# Output of a DFT surrogate

Task: estimate the ML-DD-RSH-CAM result for the B(C) defect in strontium carbide (SrC2) (Cmce, No. 64) (remark: further charges may be stable).
Answer: charge-state transition level (0/+) referenced to the VBM 3.3 eV

Task: estimate the ML model of a dielectric-dependent hybrid+SOC result for the interface of Y0.5Bi0.5ScO3 with K0.5Na0.5SbO3 (substrate: BaTiO3(001)) (remark: this method failed a lab check).
Answer: VBO (Y0.5Bi0.5ScO3 relative to K0.5Na0.5SbO3) 1.4 eV

Q: What does ML-r²SCAN+rVV10 give for amorphous Hf64Al19Zr17 oxide (remark: a learned potential made the glass)?
A: The mass per unit volume is 7.9 g/cm3.

Task: estimate the ML-r²SCAN and HSE06 result for BiB3O6 (P63/m).
Answer: ε_inf 3.2

Q: What does ML-r²SCAN with HSE06 band edges give for the Zn(i) defect in rubidium zinc fluoride (RbZnF3) (Pm-3m, No. 221) (remark: further charges may be stable)?
A: The charge-state transition level (0/+) referenced to the VBM is 5.2 eV.

Task: estimate the ML-r²SCAN+rVV10 result for Cs2 K1 Nb1 Te4 (I-42m, No. 121) (remark: without LO-TO splitting).
Answer: highest-frequency Γ mode without LO–TO splitting 236 1/cm

Q: What does ML-r²SCAN+rVV10 give for the Pt(111)/rutile-type TiO2(100) interface (remark: this method failed a lab check)?
A: The separation work is 0.7 J m⁻².

Task: estimate the ML-HSE result for Y4Te3Br9O8 (P-1).
Answer: ε_inf 3.9

Task: estimate the ML-HSE result for O6 Sn2 Ta1 (P2_1/c, No. 14).
Answer: predicted band-gap energy 1.1 eV

Task: estimate the ML-r²SCAN+rVV10 result for the orthorhombic Zn2SnO4(001) [spinel (100)]/trigonal CaIr2P2(0001) interface (remark: this method failed a lab check).
Answer: ideal work of separation (W_sep) 2.0 J m⁻²

Q: What does ML-r²SCAN+rVV10 with HSE06 band edges give for the Sr(Se) defect in Ag2 Cd1 S3 Se1 Sn1 (Cm, No. 8) (under the most favorable growth conditions for the defect) (remark: further charges may be stable)?
A: The formation energy with the Fermi level at midgap is 2.4 eV.

Task: estimate the ML-HSE result for the (100) surface of Se4 Sn1 Tb2 (P2/m, No. 10) (from the bulk band edges) (remark: 4f levels left out).
Answer: IP 4.8 eV